Machine-learning estimates, not calculations

Formula, Theory, Remark, Work of separation [J/m²]
NaF(100) [Fm-3m] with a LuPd(100) [Pm-3m] overlayer, estimated r2SCAN+rVV10, this method failed a lab check: work of separation, 0.4